Machine-learning estimates, not calculations

crystal  space group  system  theory  remark  result
Ge  Fd-3m  O_Ge-V_Ge pair, q = -2, diamond-cubic  estimated r2SCAN  -  migration energy 1.57 eV
beta-Ga2O3  -  complex of the Al_Ga substitutional defect and substitutional N on the O site at nearest-neighbour separation  ML-predicted HSE06  -  energy released by the reaction Al_Ga(0) + N_O(-1) → Al_Ga–N_O(-1) -0.24 eV
monoclinic HfO2  P21/c  one Si atom in place of a host O atom paired with Mg occupying one Hf site at nearest-neighbour distance  ML-estimated HSE06  -  binding energy at E_F = the host's own trapped hole's level 1.3 eV
Sc2O3  Ia-3  migration of interstitial Zr, bixbyite, charge +4  ML-predicted HSE06  -  migration barrier 2.38 eV
bixbyite Y2O3  -  As on Y's site next to Cu on Y's site  estimated HSE06  -  energy released by the reaction As_Y(+2) + Cu_Y(0) → As_Y–Cu_Y(+2) 1 eV
rutile GeO2  -  diffusing C interstitials, q = +2  surrogate r2SCAN  -  energy barrier for diffusion (excluding formation) 1.58 eV
wurtzite ZnO  -  Cd occupying one Zn site directly beside Ag substituting for Zn  ML-predicted HSE06  -  complex binding energy, Ag_Zn(0) + Cd_Zn(0) → Ag_Zn–Cd_Zn(0) 0.15 eV
In2O3  Ia-3  migration of interstitial Mo, bixbyite, charge +3  ML-predicted r2SCAN  -  migration barrier 1.79 eV
Al2O3  R-3c  substitutional I on the O sublattice diffusing with a O vacancy with charge -1, corundum  ML-predicted r2SCAN  -  long-range migration barrier 5.18 eV
sinoite (Si2N2O)  -  Cl in place of one O atom next to Cu substituting for Si  surrogate HSE06  shallow levels aren't counted  transition level below conduction band (+1/0) 6.16 eV
BeO  -  Sb interstitial with charge 0, wurtzite  ML-HSE06  -  hopping barrier for long-range diffusion 1.37 eV
wurtzite AlN  P63mc  nearest-neighbour configuration of Mo at a site normally held by Al and a single La atom replacing Al  ML-estimated HSE06  shallow levels aren't counted  +2/+1 level, VBM-referenced 1.95 eV
C  Fd-3m  diffusing Sb interstitials with charge -1, diamond-cubic  ML-predicted r2SCAN  -  hopping barrier for long-range diffusion 5.9 eV
Hf0.5Zr0.5O2 in hafnia's polar orthorhombic form, with Hf and Zr in alternate (001) planes  -  substitutional Ta on the Zr site next to Ca occupying one Hf site  ML-estimated HSE06  -  charge-conserving binding energy for Ca_Hf(-2) + Ta_Zr(-3) → Ca_Hf–Ta_Zr(-5) -0.62 eV
monoclinic ZrO2  -  nearest-neighbor pair of an extra, interstitial Fe atom and C at an O site  ML-predicted HSE06  -  binding energy of the complex formed via C_O(+3) + Fe_i(+1) → C_O–Fe_i(+4) 0.25 eV
hafnon, HfSiO4  -  Si on Hf's site next to Sr on Si's site  ML-estimated HSE06  -  binding energy (positive if they attract) (between neutral defects) 2.04 eV
2H-WSe2  -  B_W substitution next to a Ga_W substitution  estimated HSE06  -  binding energy for E_F pinned at the valence band's top 0.72 eV
h-BN  P63/mmc  nearest-neighbor pair of zirconium at a boron site and substitutional beryllium on the boron sublattice  ML-predicted HSE06  shallow levels aren't counted  position of the +1/0 level above the VBM 0.36 eV
4H-SiC  -  single Sn atom replacing C immediately neighbouring an extra Na atom between lattice sites  estimated HSE06  -  neutral complex dissociation energy 0.38 eV
α-quartz SiO2  P3221  Cd replacing a Si atom paired with a K interstitial  surrogate HSE06  -  complex binding energy, Cd_Si(0) + K_i(+1) → Cd_Si–K_i(+1) 1.09 eV
wurtzite GaN  -  Co at an interstitial site and Si at a site normally held by Ga side by side  surrogate HSE06  -  pair binding energy at total charge +3 -1.09 eV
diamond cubic Si  Fd-3m  Pt_Si-N_i complex  ML-estimated HSE06  shallow levels aren't counted  ε(0/-1) − E_V 0.69 eV
ZnS  -  +1 state of the interstitial Pd atom, zinc-blende  ML-estimated r2SCAN  -  migration energy 0.31 eV
rutile SnO2  -  P_O-Ta_Sn pair  surrogate HSE06  -  binding energy (positive if they attract) (P_O(-1) + Ta_Sn(+1) → P_O–Ta_Sn(0)) 0.61 eV
ZnTe  -  C_Te bound to a nearest-neighbour Te vacancy with charge +2, zinc-blende  ML-r2SCAN  -  long-range migration barrier 1.57 eV
rutile TiO2  P42/mnm  H_i interstitial beside Si in place of one Ti atom  ML-HSE06  -  binding energy (positive if they attract) (Si_Ti(0) + H_i(0) → Si_Ti–H_i(0)) 0.16 eV
beta-Si3N4  -  Sn_Si-Ti_Si pair  ML-estimated HSE06  -  pair binding energy at total charge 0 -0.02 eV
CaF2  Fm-3m  Br on the F sublattice directly beside the Li interstitial  ML-predicted HSE06  shallow levels aren't counted  energy of the +2/+1 transition below the conduction band bottom 7.75 eV
GaSb  F-43m  Mn migration by the interstitial mechanism, zinc-blende, charge 0  ML-predicted r2SCAN  -  long-range migration barrier 0.35 eV
cubic BAs  F-43m  Zr on B's site next to interstitial N  ML-HSE06  -  energy lowering upon pairing, Zr_B(+1) + N_i(0) → Zr_B–N_i(+1) 0.52 eV
Ag  Fm-3m  Re migration by the vacancy mechanism, fcc, on Ag's site, paired with a vacancy of Ag  estimated r2SCAN  -  migration barrier 1.05 eV
zinc-blende InP  -  Re_In-Sr_In complex  ML-HSE06  -  binding energy with the Fermi level at the valence band's top 0.62 eV